Properties predicted by machine learning (not simulated directly)

| Compound | Space group | Case | Functional | Remark | Result |
|---|---|---|---|---|---|
| Cu2GeSe3 (001) | Cc | from the bulk band edges | ML-DFT-r2SCAN | - | CBM depth below vacuum 5.0 eV |
| KCuS | Pnma | hydrogen at an interstitial site (H_i) | ML-DD-RSH-CAM | further charges may be stable | (0/-) charge transition level below the CBM 1.7 eV |
| Sr2Y2O5 | Ima2 | - | ML-r2SCAN shifted to the HSE06 gap + spin-orbit coupling | - | refractive index nc at 589 nm 1.9 |
| P-6m2 NbN(10-11) on Pca21 HfO2(100) | - | - | ML-r2SCAN+rVV10 | - | interface dipole -0.5 eV |
| VMnRuGe | F-43m | - | ML-DFT-r2SCAN | - | R(633 nm) 63 % |
| Fe5Pd4 | Immm | - | ML-DFT-r2SCAN | - | net spin moment 1.85 Bohr magnetons per atom |
| K2In3Ga2Te10S3 | Cmc21 | - | ML-DFT-r2SCAN | - | band strength A of the most intense IR absorption 709 km/mol |
| Cu3Al2 | R-3m | - | ML-DFT-r2SCAN | - | saturation magnetization 0.04 T |